Machine-learning estimates, not calculations

Compound	Space group	Case	Method	Result
hexagonal La2O3	-	Ta_i^+5	estimated HSE06	migration barrier 1.73 eV
wurtzite GaN	-	Sn atom at an interstitial site in the 0 charge state	ML-r2SCAN	hopping barrier for long-range diffusion 1.35 eV
In2O3	Ia-3	Co_i, q = 0, bixbyite	estimated r2SCAN	migration barrier 0.55 eV
ZnSe	F-43m	Bi migration by the interstitial mechanism, zinc-blende, charge -1	ML-estimated HSE06	migration energy 0.94 eV
GeO2	-	diffusing Fe interstitials with charge +2, rutile	ML-estimated HSE06	rate-limiting migration barrier 0.66 eV
ZrO2	-	Sn_Zr bound to a nearest-neighbour Zr vacancy in charge state -4, tetragonal	surrogate r2SCAN	migration enthalpy 2.87 eV
NiSi	Pnma	I on the Si site paired with a Si vacancy, orthorhombic	surrogate r2SCAN	kinetic barrier to long-range diffusion 1.84 eV
InP	F-43m	vacancy-assisted C on P sites (with V_P) in the 0 charge state, zinc-blende	ML-estimated r2SCAN	migration barrier 2.12 eV
fcc Cu	-	Lu_Cu–V_Cu complex	ML-r2SCAN	migration barrier 0.97 eV
NiSi2	Fm-3m	Fe_Ni with a neighbouring V_Ni, fluorite-type	estimated r2SCAN	migration barrier 3.88 eV
YOF	-	interstitial Zr atoms [+2], rhombohedral	surrogate HSE06	hopping barrier for long-range diffusion 1.85 eV
In0.5Ga0.5As, with In and Ga in alternate (001) planes (the real alloy is mostly random)	-	Cr_i(+3)	estimated r2SCAN	energy barrier for diffusion (excluding formation) 1.03 eV
MgO	Fm-3m	0 state of Cd_i, rock-salt	ML-estimated r2SCAN	migration barrier 0.77 eV
Al2O3	R-3c	interstitial I atom in the +1 charge state, corundum	estimated HSE06	kinetic barrier to long-range diffusion 1.64 eV
SiC	P63mc	N migration by the vacancy mechanism, 4H, on Si's site, paired with a vacancy of Si, charge +2	surrogate r2SCAN	migration barrier 6.32 eV
Cu2O	Pn-3m	interstitial nitrogen diffusion, cuprite, charge 0	surrogate HSE06	migration barrier 1.07 eV
GaAs	F-43m	W atom at an interstitial site with charge +1, zinc-blende	ML-r2SCAN	migration enthalpy 1.13 eV
ZnS	F-43m	Be_int^0, zinc-blende	surrogate r2SCAN	migration energy 0.93 eV
bixbyite Y2O3	-	As substituting O and migrating via a O vacancy, q = -1	surrogate r2SCAN	activation energy for migration 3.01 eV
LiTaO3	R3c	interstitial La carrying total charge +3, rhombohedral	ML-estimated HSE06	activation energy for migration 3.28 eV
LaAlO3	R-3c	interstitially diffusing Mn with charge 0, rhombohedral	estimated r2SCAN	kinetic barrier to long-range diffusion 1.25 eV
Ir	-	Ga_Ir with a neighbouring V_Ir, fcc	ML-estimated r2SCAN	migration barrier 2.38 eV
fluorite CaF2	-	Co_int(0)	surrogate HSE06	activation energy for migration 1.3 eV
garnet Y3Al5O12	-	As_O–V_O complex in charge state -1	ML-estimated HSE06	hopping barrier for long-range diffusion 3.77 eV